1L BiOBr/TiC(100) | ML-r²SCAN+rVV10 with HSE06 band edges (remark: this method failed a lab check) | barrier height ΦBn: -0.2 eV
1L MoS2/ZrN(100) | ML-r²SCAN+rVV10 with HSE06 band edges (remark: this method failed a lab check) | barrier height ΦBn: 0.2 eV
1L BiOI/VN(100) | ML-r²SCAN+rVV10 with HSE06 band edges (remark: this method failed a lab check) | barrier height ΦBn: -0.5 eV
monolayer PtS2 on NbC(100) | ML-r²SCAN+rVV10 with HSE06 band edges (remark: this method failed a lab check) | barrier height ΦBn: 0.7 eV
1L PdSe2/Sn(100) | ML-r²SCAN+rVV10 with HSE06 band edges (remark: this method failed a lab check) | barrier height ΦBn: 0.7 eV
monolayer HfSe2 on Td-WTe2 | ML-r²SCAN+rVV10 with HSE06 band edges (remark: this method failed a lab check) | barrier height ΦBn: 0.2 eV
monolayer ZrNCl on ZrC(100) | ML-r²SCAN+rVV10 with HSE06 band edges (remark: this method failed a lab check) | barrier height ΦBn: 0.1 eV
1L WSi2N4/Ag(110) | ML-r²SCAN+rVV10 with HSE06 band edges (remark: this method failed a lab check) | barrier height ΦBn: 0.5 eV
1L MoSSe (Se side down)/TiC(100) | ML-r²SCAN+rVV10 with HSE06 band edges (remark: this method failed a lab check) | barrier height ΦBn: 0.9 eV
monolayer Bi2Se3 on Bi(01-12) | ML-r²SCAN+rVV10 with HSE06 band edges (remark: this method failed a lab check) | barrier height ΦBn: -0.8 eV
1L Sb2Te3/VSe2 | ML-r²SCAN+rVV10 with HSE06 band edges (remark: this method failed a lab check) | barrier height ΦBn: 0.4 eV
1L Bi2Te3/Sn(101) | ML-r²SCAN+rVV10 with HSE06 band edges (remark: this method failed a lab check) | barrier height ΦBn: -0.7 eV